These calculated values have been blurred a little, so none is exact.

If you need the valence band lineup (La₃TaO₇ measured from GdGaO₃) for Cmcm La3TaO7(001) on Pnma GdGaO3(001) (remark: 4f levels left out), approximate r2SCAN+rVV10 with HSE06 band edges gives 1.1 eV.
Result for the tetragonal RuIn₃ (101)/cubic GaAs (110) heterojunction, approximate r2SCAN+rVV10 with HSE06 band edges level, valence band lineup (RuIn₃ measured from GaAs): 0.0 eV.
For reference, the approximate r2SCAN+rVV10 with HSE06 band edges valence band lineup (Rb₂Se₃ measured from AlAs) for Cmc21 Rb2Se3(010) on F-43m AlAs(100) is about -0.2 eV.
Approximate r2SCAN+rVV10 with HSE06 band edges predicts the valence band lineup (LaAlO₃ measured from AlGaN₂) for Pm-3m LaAlO3(100) on Pmc21 AlGaN2(100) [wurtzite (11-20)] to be -1.82 eV.
Property: valence band lineup (WS₂ measured from La₂Si₂O₇); system: the hexagonal WS₂ (0001)/monoclinic La₂Si₂O₇ (011) heterojunction; approximate r2SCAN+rVV10 with HSE06 band edges value: about 0.43 eV.
Approximate r2SCAN+rVV10 with HSE06 band edges predicts the valence band lineup (Al₂TiO₅ measured from Sr₂Ta₂O₇) for Cmcm Al2TiO5(010) on Cmcm Sr2Ta2O7(010) to be -2.0 eV.
Approximate r2SCAN+rVV10 with HSE06 band edges | the cubic SrF₂ (110)/orthorhombic ScAlN₂ (010) [wurtzite (10-10)] heterojunction | valence band lineup (SrF₂ measured from ScAlN₂) | -5.01 eV
Entry for the skutterudite IrAs₃ (100)/tetragonal LaCuOSe (100) heterojunction: approximate r2SCAN+rVV10 with HSE06 band edges valence band lineup (IrAs₃ measured from LaCuOSe) = about 0.90 eV.
In the approximate r2SCAN+rVV10 with HSE06 band edges description of the trigonal TiS₂ (0001)/benitoite-type BaTiSi₃O₉ (0001) heterojunction, the valence band lineup (TiS₂ measured from BaTiSi₃O₉) is 3.7 eV.
Within the approximate r2SCAN+rVV10 with HSE06 band edges approximation, the valence band lineup (MgTi₂O₅ measured from C) for the orthorhombic MgTi₂O₅ (001)/cubic C (110) heterojunction takes the value -2.72 eV.
For the valence band lineup (GeO₂ measured from Mg₂V₂O₇) for the tetragonal GeO₂ (100)/β-Mg₂V₂O₇ (001) heterojunction, the approximate r2SCAN+rVV10 with HSE06 band edges value is about 0.2 eV.
